formula; symmetry; system; functional; remark; result
MnPd9Sb2; P4/mmm, #123; -; ML-PBEsol; -; modulus of rigidity (G) 60 GPa
Y8Cu2S; C2/m, #12; -; ML-PBEsol; -; bulk resistivity at room temperature 136 μΩ cm
Ge–As–Te–S glass (27 at.% Ge, 24 at.% As, 42 at.% Te and 7 at.% S); -; -; an ML model of a learned potential; -; ρ 4.95 g cm⁻³
CrIr/amorphous HfO2 gate stack, with 7 O/nm² at the interface; -; -; ML-r²SCAN; a learned potential made the glass; unrelaxed interfacial separation energy per unit area 2.67 J/m²
K2SrThS5; Pmc2_1, #26; (1 0 0) surface; ML-r2SCAN+rVV10; -; surface energy 0.49 J/m²
Ba2IrIn6; P-3m1, #164; -; ML-r²SCAN; -; formation energy -0.43 eV per atom
Cs2HgGeSe4; I-42m, #121; -; ML-HSEsol; -; ε(0) 8.7
Si-Ti-Y-O-N glass (cation ratio Si:Ti:Y = 58:32:10, N/(N+O) = 0.39); -; -; ML-r²SCAN; a learned potential made the glass; static k value 12.9